Machine-learning estimates, not calculations

When P63mc InN(0001)B on R3m InSe(0001) is calculated with ML-estimated r2SCAN+rVV10, the W_sep is 0.37 J/m².
When Cu2ZnGeTe4 (100) on top of cubic cadmium selenide (100) is calculated with ML-estimated r2SCAN+rVV10, the W_sep is 1.55 J/m².
When Pm-3m Fe4N(100) on Fm-3m Au(100) is calculated with ML-estimated r2SCAN+rVV10, the W_sep is 3.97 J/m².
We ran ML-estimated r2SCAN+rVV10 on gold (111)/B-terminated dimolybdenum boride (001) (remark: this method has passed no lab check, and failed one on pairs that react) and found that its W_sep is 2.79 J/m².